These calculated values have been blurred a little, so none is exact

[approximate HSE06] hexagonal BN, single B atom replacing N with Be occupying one B site as its nearest neighbour (remark: B_N–Be_B(+1) may not be converged; B_N(+1) may not be converged): binding energy (positive if they attract) (B_N(+1) + Be_B(0) → B_N–Be_B(+1)) = 3.38 eV
[approximate HSE06] polar orthorhombic HfO2, nearest-neighbour configuration of a single O interstitial and Zr occupying one Hf site: binding energy (positive if they attract) (Fermi level at the conduction band's bottom) = -0.2 eV
[approximate HSE06] B1 MgO, H_i interstitial beside the oxygen vacancy (remark: the atom fills the vacancy): neutral complex dissociation energy = 3.17 eV
[approximate HSE06] monoclinic ZrO2, Ti at a Zr site beside substitutional Ca on the Zr sublattice (remark: the host may rearrange around Ca_Zr–Ti_Zr(+1); a lower state of Ca_Zr–Ti_Zr(+1) may be missing; the host may rearrange around Ca_Zr(0); the host may rearrange around Ti_Zr(+2)): binding energy (positive if they attract) (Fermi level at the host's own trapped hole's level) = 0.92 eV
[approximate HSE06] low quartz (SiO2), complex of a single H interstitial and a single N atom replacing O at nearest-neighbour separation (remark: N_O–H_i(-2) is lower with its parts further apart): binding energy (Fermi level at the conduction band's bottom) = -0.81 eV
[approximate HSE06] 4H-SiC [P63mc], interstitial N atom immediately neighbouring a single C atom replacing Si (remark: C_Si–N_i(+1) can rearrange into a lower defect; the host may rearrange around C_Si–N_i(+1); C_Si–N_i can rearrange into a lower defect; N_i can rearrange into a lower defect): fixed-charge binding energy (q = +1) = 2.59 eV
[approximate HSE06] 2H-AlN, single Ge atom replacing Al in the first coordination shell of Li substituting for Al: charge-conserving binding energy for Ge_Al(+1) + Li_Al(0) → Ge_Al–Li_Al(+1) = 0.14 eV
[approximate HSE06] bulk 2H-WSe2, nearest-neighbour configuration of a single Mo atom replacing W and N at a site normally held by Se: binding energy (attraction positive) for Mo_W(0) + N_Se(0) → Mo_W–N_Se(0) = 0.06 eV
[approximate HSE06] α-Al2O3, first-neighbour pair formed by a single La atom replacing Al and substitutional Ti on the Al site: reaction energy gain for La_Al(0) + Ti_Al(-1) + e⁻ → La_Al–Ti_Al(-2) = 0.75 eV
[approximate HSE06] zinc-blende InP, complex of Cd in place of one In atom and a P atom occupying an In site: neutral binding energy = 0.66 eV
[approximate HSE06] silicon, Zn substituting for Si with Te at a site normally held by Si as its nearest neighbour: charge-neutral pair binding energy = 3.23 eV
[approximate HSE06] InGaZnO4 [P2/m], Al replacing a Ga atom next to Li on the Zn site, an ordered alloy: stabilization energy of the pair in Al_Ga(0) + Li_Zn(0) → Al_Ga–Li_Zn(0) = 0.26 eV
[approximate HSE06] 2H-MoS2 [P63/mmc], single S vacancy and N on the S sublattice side by side: binding energy when E_F lies at the conduction band's bottom = -0.19 eV
[approximate HSE06] β-Ga2O3, C in place of one O atom next to Li substituting for Ga (remark: C_O–Li_Ga(0) has rearranged away from the named sites): binding energy (positive if they attract) (between neutral defects) = 3.89 eV
[approximate HSE06] wurtzite GaN [P63mc], O_N-V_N complex: neutral-state association energy = 1.02 eV
[approximate HSE06] diamond, complex of a Mg_C substitution and a vacant carbon site: reaction energy gain for Mg_C(-1) + v_C(-1) → Mg_C–v_C(-2) = 7.75 eV
[approximate HSE06] zinc-blende GaAs, N_As-H_i complex: energy lowering upon pairing, N_As(0) + H_i(+1) → N_As–H_i(+1) = 1.48 eV
[approximate HSE06] diamond-cubic Ge, N_Ge substitutional defect and P substituting for Ge on neighbouring sites: binding energy (Fermi level at mid-gap) = 0.91 eV
[approximate HSE06] bixbyite In2O3, single Zr atom replacing In adjacent to substitutional Mo on the In site: complex binding energy for total charge +2 = -0.26 eV